Compound	Symmetry	System	Theory	Remark	Result
monoclinic Cu2Rh3O4	C2	-	ML-r²SCAN	-	B_0 176 GPa
hexagonal Hf4InC2Se	P-6m2	paired C-on-In and In-on-C antisites, charge: 0	ML-r²SCAN	-	swap energy ΔE_swap for two nearby atoms 5.16 eV
a-Ge35Se30As22S13	-	-	ML-r2SCAN+D3	a learned potential made the glass	E_form -0.08 eV atom⁻¹
amorphous Se47Ta36La17 oxide	-	-	ML-r²SCAN	a learned potential made the glass	E_form -2.42 eV atom⁻¹
trigonal VYO2(CN2)	P3m1	-	ML-r²SCAN	-	predicted energy gap 0.63 eV
rhombohedral TiO4Al3 (11-20)	R-3m	-	ML-r²SCAN	-	WF 3.49 eV
amorphous Co93La7 oxide	-	-	ML-r2SCAN+rVV10	a learned potential made the glass	Young's modulus 106 GPa
Pnma YCuS2 (101)/Fd-3m silicon (110) heterojunction	-	-	ML-r2SCAN+rVV10 with HSE06 band edges	-	valence band offset E_v(YCuS2) − E_v(Si) -1.11 eV